* Chevrel phase CaMo₆Se₈: ML-r²SCAN+rVV10 Re ε_r at 633 nm wavelength 17.2
* F8 Mo1 Rb3 [Cmc2₁, orthorhombic]: ML-r²SCAN+U volume magnetization μ_0M 0.054 T
* Ir1 Ni2 Si3 [P6₃/mmc, hexagonal]: ML-r²SCAN bulk modulus under hydrostatic loading 217 GPa
* Ce2 Cs1 Cu1 Se4 [Cmcm, orthorhombic]: ML-r²SCAN+rVV10 density-of-states mass m_d* for holes 16.7 m_e
* N3 Y4 [C2/m, monoclinic]: ML-HSE calculated density 5.53 g/cm^3
* Ca1 Ir1 Rh1 Sn2 [P4/nmm, tetragonal]: ML-r²SCAN atomization energy per atom with SOC 4.55 eV/atom
* Bi4 Ga1 Ge3 Ir1 Ni3 [Amm2, orthorhombic]: ML-r²SCAN reflectance (λ = 450 nm) 58.4 %
* Au5 Ba1 Ga2 Sn1 [P4/mmm, tetragonal]: ML-r²SCAN unscreened free-carrier plasma energy ħω_p 5.19 eV
* As4 Mg2 Si1 Sn1 [I-4, tetragonal], point defect Al_Si, defect formation energy minimized over growth conditions: ML-r²SCAN+rVV10 with HSE06 band edges (remark: further charges may be stable) E_form at the VBM (q = 0) 1.14 eV
* Br3 N1 Sr3 [P2₁/m, monoclinic]: ML-r²SCAN+rVV10 shifted to the HSE06 gap long-wavelength refractive index 1.92
* Al2 Co2 Si1 [P-3m1, trigonal]: ML-r²SCAN maximum Drude plasma frequency 5.49 eV
* N9 Np2 P3 Sb4 Sr6 [R3, rhombohedral]: ML-r²SCAN cell volume per atom 20.9 A^3/atom
* Cr1 Fe1 O4 [Cmcm, orthorhombic]: ML-r²SCAN+U shifted to the HSE06 gap long-wavelength refractive index 2.53
* glassy As₂₆Se₃₂Te₄₂: ML-r²SCAN+rVV10 (remark: a learned potential made the glass) ⟨CN⟩ 2.3
* Cr2 Ge1 Rh5 [Pbam, orthorhombic]: ML-r²SCAN DOS at the Fermi level 0.82 per eV per atom
* Ag1 Al7 Ga4 O16 [P6₃/mmc, hexagonal]: ML-r²SCAN calculated density 4.84 g/cm^3
* Hg1 O4 Ra1 Sr1 [P2₁/m, monoclinic]: ML-r²SCAN+U second-order elastic constant C44 18.0 GPa
* Au1 O6 Se2 Sr1 [C2/c, monoclinic]: ML-r²SCAN shifted to the HSE06 gap long-wavelength birefringence 0.32
* Ba5 Ir1 Rh2 [I4/mmm, tetragonal]: ML-r²SCAN interband imaginary permittivity ε″ at 1 eV 17.1
* SrMnGe2 [Cmcm]: ML-r²SCAN mean imaginary part of the interband dielectric function from 800 to 2500 nm 21.0
* YNi₂(100)/PtSb(10-10) interface: ML-r²SCAN+rVV10 contact potential V_c -1.00 eV
* O1 Se4 Sr5 [I4, tetragonal]: ML-r²SCAN+rVV10 estimated bandgap volume deformation potential α_V 2.07 eV
* Ga3 O6 Ti1 [C2/m, monoclinic]: ML-r²SCAN+U+rVV10 first-order pressure coefficient of the electronic gap 3 meV/GPa
* Fe(110)/Ti-terminated 211 MAX-structured Ti₂AlC(0001) interface: ML-r²SCAN+rVV10 separation between the metal and substrate slabs 2.29 Å
* Al3 Cu3 Fe3 Hf2 Sc1 [Pmma, orthorhombic]: ML-r²SCAN Re ε_r at 633 nm wavelength 0.2
* Ga1 Te1 V1 [Pm, monoclinic]: ML-r²SCAN+rVV10 vibrational energy at 0 K 30.8 meV per atom
* F3 Mn1 O4 Rb2 S1 [Pbcn, orthorhombic]: ML-r²SCAN+U electron effective mass m_n* (density of states) 12.6 m_e
* Cu1 Mn1 Pd1 Pt1 [I4/m, tetragonal]: ML-r²SCAN interband imaginary permittivity ε″ at 1.5 eV 33.0
* Cr1 Pd2 Zr1 [P4/mmm, tetragonal]: ML-r²SCAN Curie–Weiss temperature 99 K
* Ag1 Cs4 Pd1 Sb2 [C2/m, monoclinic]: ML-r²SCAN+rVV10 shifted to the HSE06 gap real part of the complex refractive index at 589 nm 3.39
* Ag2UBr6 [P-3m1]: ML-r²SCAN+rVV10 shifted to the HSE06 gap index of refraction at 589 nm for light polarized perpendicular to the c-axis 2.10
* Ca3 Cl8 Sn1 [R-3m, rhombohedral]: ML-r²SCAN+U+rVV10 shifted to the HSE06 gap direct-transition absorption coefficient α(589 nm) 0.0 per μm